Estimates for ideal, clean interfaces

With ML-r2SCAN+rVV10, we obtain for Ag (001) bonded to CaMoO₄ (112) (remark: this method failed a lab check: a work of adhesion's change between two substrates) a work of separation of 0.6 J/m².

Calculations on the Sc₂C (011̄1)/ScNi₂ (111) interface with ML-r2SCAN+rVV10 yield a work of separation of 3.2 J/m².

With ML-r2SCAN+rVV10, we obtain for P63/mmc Os(10-10) on R-3 ZnPdF6(0001) (remark: this method failed a lab check: work of separation) a work of separation of 2.9 J/m².

With ML-r2SCAN+rVV10, we obtain for the NiSi (001)/Pd₄S (001) interface a work of separation of 4.2 J/m².

With ML-r2SCAN+rVV10, we obtain for the MnSb (101̄0)/Ag₂SO₄ (011) interface (remark: this method failed a lab check: work of separation) a work of separation of 1 J/m².

Calculations on AgMg (110) bonded to MgGa₂O₄ (001) with ML-r2SCAN+rVV10 (remark: this method failed a lab check: a work of adhesion's change between two substrates) yield a work of separation of 0.8 J/m².

With ML-r2SCAN+rVV10, we obtain for CoAl (110) bonded to Ta₃N₅ (011) (remark: this method failed its lab check) a work of separation of 1.6 J/m².

Calculations on Cmcm YGe3(010) on Pm-3m KTaO3(110) with ML-r2SCAN+rVV10 (remark: this method failed a lab check: work of separation) yield a work of separation of 1.7 J/m².

Calculations on the Rb₂SnCl₆ (100)/Ag₂BaGeS₄ (001) interface with ML-r2SCAN+rVV10 yield a work of separation of 0.3 J/m².

Calculations on R-3c Zr3O(10-11) on Im-3m Li(110) with ML-r2SCAN+rVV10 yield a work of separation of 1.8 J/m².

With ML-r2SCAN+rVV10, we obtain for the KLuS₂ (101̄4)/RbTmS₂ (101̄4) interface a work of separation of 1.1 J/m².

With ML-r2SCAN+rVV10, we obtain for the AlN (112̄0)/TaON (100) interface a work of separation of 3.4 J/m².

Calculations on the ScNi₂ (100)/NbTe₄ (100) interface with ML-r2SCAN+rVV10 yield a work of separation of 2.8 J/m².

With ML-r2SCAN+rVV10, we obtain for the Ag (110)/YPt₃ (110) interface a work of separation of 3.6 J/m².

Calculations on the YIr₂ (111)/YB₁₂ (111) interface with ML-r2SCAN+rVV10 yield a work of separation of 5.6 J/m².

With ML-r2SCAN+rVV10, we obtain for Fe(110) on Ti2N(110) (anti-rutile structure) (remark: this method has passed no lab check, and failed one on pairs that react) a work of separation of 3.9 J/m².

Calculations on the Nb₃B₄ (001)/In₆WO₁₂ (123̄1̄) interface with ML-r2SCAN+rVV10 (remark: this method failed a lab check: work of separation) yield a work of separation of 3.3 J/m².

Calculations on P4/mmm FePt(001) on Pnma Bi2S3(100) with ML-r2SCAN+rVV10 (remark: this method failed a lab check: work of separation) yield a work of separation of 2.1 J/m².

With ML-r2SCAN+rVV10, we obtain for Pm-3m TbHg(100) on R-3 ZnTiO3(0001) (remark: this method failed a lab check: work of separation) a work of separation of 2.7 J/m².

With ML-r2SCAN+rVV10, we obtain for CuPd (110) bonded to MoB₂ (011̄2) (remark: this method has passed no lab check, and failed one on pairs that react) a work of separation of 3.5 J/m².

With ML-r2SCAN+rVV10, we obtain for P63/mcm Sc5Ge3(0001) on P42/mnm ZnF2(100) (remark: this method failed a lab check: work of separation) a work of separation of 1.8 J/m².

Calculations on Pd(001) on TiO2(001) (brookite structure) with ML-r2SCAN+rVV10 (remark: this method failed a lab check: a work of adhesion's change between two substrates) yield a work of separation of 1.2 J/m².

Calculations on the Ti (101̄0)/Er (0001) interface with ML-r2SCAN+rVV10 yield a work of separation of 3.1 J/m².

Calculations on the LiPd (101̄0)/TiSi (110) interface with ML-r2SCAN+rVV10 yield a work of separation of 3 J/m².

With ML-r2SCAN+rVV10, we obtain for the Ni₂B (101)/Ga₂Te₅ (100) interface (remark: this method failed a lab check: work of separation) a work of separation of 1.8 J/m².

With ML-r2SCAN+rVV10, we obtain for the Rb₂SnCl₆ (111)/tetragonal HfO₂ (101) interface a work of separation of 0.5 J/m².

With ML-r2SCAN+rVV10, we obtain for the CuAl₂ (101)/Pd₃Te₂ (010) interface a work of separation of 2.5 J/m².

With ML-r2SCAN+rVV10, we obtain for the cubic CuI (100)/ScF₃ (110) interface a work of separation of 0.4 J/m².

Calculations on CoAl (110) bonded to ZnTiO₃ (101̄4) with ML-r2SCAN+rVV10 (remark: this method failed a lab check: a work of adhesion's change between two substrates) yield a work of separation of 1.8 J/m².

Calculations on the ZnF₂ (100)/Mg₂Si (110) interface with ML-r2SCAN+rVV10 yield a work of separation of 1.7 J/m².

With ML-r2SCAN+rVV10, we obtain for the ZrSi₂ (001)/Hf (101̄1) interface a work of separation of 4 J/m².

With ML-r2SCAN+rVV10, we obtain for the MgF₂ (100)/SrSe (100) interface a work of separation of 0.7 J/m².